* cubic Cr3AlSe6 (space group Ia-3), Se vacancy diffusion, ion charge: -2, path: the easiest: ML-r2SCAN on a learned potential's paths migration barrier 1.26 eV
* Sn0.9Sr0.1O1.9/GaN gate stack: ML-r2SCAN with hybrid band edges (remark: a learned potential made the glass; this method failed a lab check) electron barrier -0.98 eV
* a-Si0.66B0.18P0.16O1.99: ML-r2SCAN with HSE06's shift (remark: a learned potential made the glass; this method failed a lab check) estimated Tauc gap 7.95 eV
* orthorhombic SiSe2 (space group Fdd2), Si-site As: ML-HSE06 hybrid DFT (remark: further charges may be stable) transition level above valence band (0/-1) 1.64 eV
* Mg6Bi3Sb (space group Cmc21), neutral Sb vacancy, Sb-rich: ML-r2SCAN+rVV10 formation energy 2.81 eV
* monoclinic Sr3Pt4In7 (space group C2/m), (001) face: ML-DFT (PBEsol) surface energy 0.87 J/m²
* amorphous SiO2/HfO2 with a dipole layer of Bi oxide (10.9×10¹⁴ cations/cm²): ML-r2SCAN meta-GGA (remark: a learned potential made the glass; this method failed a lab check; the HfO2 is largely crystalline) threshold shift -0.719 V
* monoclinic Sr2Lu2O5 (space group P21/m), neutral vacancy on the O sublattice, O-rich: ML-r2SCAN meta-GGA formation energy 6.67 eV